| Formula | Method | Remark | n-SBH [eV] |
|---|---|---|---|
| V₃Rh in contact with 4H-SiC(0001) | ML-r2SCAN with HSE06 band edges | this method failed a lab check | 1.1 |